a-Ge33Si5As20Se42 (at.%)
functional: an ML model of a learned potential
density: 4.44 g/cm³

a-SiO2–Y2O3–MgO (68.3 mol% SiO2, 19.8 mol% Y2O3, 12 mol% MgO)
functional: an ML model of a learned potential
density: 3.37 g/cm³

amorphous S81Y19 oxide
functional: an ML model of a learned potential
density: 3.17 g/cm³

amorphous Ge33As10Si7Se50
functional: an ML model of a learned potential
density: 4.32 g/cm³

amorphous Si93Sc7 oxynitride with 12% N
functional: an ML model of a learned potential
density: 2.40 g/cm³

amorphous Y35Si34Al21Ti10 oxide
functional: an ML model of a learned potential
density: 3.64 g/cm³

amorphous As90Al10 oxynitride with 38% N
functional: an ML model of a learned potential
density: 3.94 g/cm³

a-Ga11Sb29Se60 (at.%)
functional: an ML model of a learned potential
density: 5.10 g/cm³